These notes report only estimates from a machine-learned model of what the named methods would give, not calculations or measurements. Some random noise has been added.

Based on estimated r²SCAN+rVV10, the separation energy per unit area (after relaxation, impurity kept on the side that minimizes the energy) for the Ag(111)/WB(112) junction incorporating 1.3e15 atoms/cm² of B (remark: this method has passed no lab check, and failed one on pairs that react) is estimated at about 1.7 J m-2.
When W(110) deposited over C impurities at 9.9e14 cm⁻² on Nb2O5(111) (remark: not checked against measurements) is treated with estimated r2SCAN meta-GGA, the work of adhesion (energy per area to part the interface into relaxed surfaces, leaving the impurity where the energy is lower) is about 0.4 J m-2.
With estimated r2SCAN meta-GGA, the relaxed separation energy per unit area for rutile-type GeO2(101) covered first with an amount of S equivalent to 0.83 ML and then with Ag(111) (remark: not checked against measurements) is 0.1 J m-2.
System: a film of NiAl(110) on LaAlO3(10-10) with Al at 0.83 monolayer coverage at the interface (remark: this method failed a lab check: a work of adhesion's change between two substrates); functional: estimated r²SCAN+rVV10; work of separation after relaxation: 1.0 J m-2.
Note that the estimated r2SCAN meta-GGA relaxed work of separation (impurity left on the energetically preferred surface) for the Ag(111)-on-VSi2(11-21) interface carrying Mn at an areal density of 5.7 nm^-2 (remark: not checked against measurements) is 2.0 J m-2.
In this work, the relaxed separation work for Nb2C(01-11) coated with Ir(001), with a sheet density of 6.8e14 O atoms per cm² at the boundary (remark: this method has passed no lab check, and failed one on pairs that react) at the estimated r²SCAN+rVV10 level is 1.37 J m-2.
Estimated r2SCAN meta-GGA | Sn(100) on W-ended W2B(001) with 13.0 S atoms per square nanometre trapped beneath the film (remark: not checked against measurements) | relaxed work of separation | about 0.2 J m-2
Density functional theory with estimated r²SCAN+rVV10 puts the relaxed separation energy per unit area for the Ca(001)/Hf-ended HfB2(0001) interface after the addition of 8.6 F atoms per square nanometre (remark: this method has passed no lab check, and failed one on pairs that react) at 1.4 J m-2.
Note on an interface holding 4.5e14 atoms/cm² of B between Nb(110) and Ta-ended Ta2B(001) (remark: not checked against measurements): relaxed separation work with estimated r2SCAN meta-GGA is 4.5 J m-2.
Result for the Ag(001)/W2C(111) boundary decorated with 6.1e14 atoms/cm² of Cl (remark: not checked against measurements), estimated r2SCAN meta-GGA level, film-substrate work of separation (including relaxation, with the impurity remaining on the surface where it is more stable): 0.25 J m-2.
Note that the estimated r²SCAN+rVV10 interfacial work of separation for Ru(0001) on Ni2B(101) with 3.9 atoms/nm² of N trapped beneath the film (remark: this method has passed no lab check, and failed one on pairs that react) is 3.93 J m-2.
Checked the estimated r2SCAN meta-GGA interfacial work of separation (both surfaces relaxed, impurity retained by the one that binds it more strongly) for Ir(001) deposited over Cr at a dose of 9.0e14 cm^-2 on LiF(110) (remark: not checked against measurements) and got about 1.3 J m-2.
In this work, the relaxed work of separation (cost per unit area of detaching the film, with the impurity on the more favourable face) for an interface holding 8.9e14 atoms/cm² of H between Zn(0001) and LiCl(001) (remark: not checked against measurements) at the estimated r2SCAN meta-GGA level is about 0.0 J m-2.
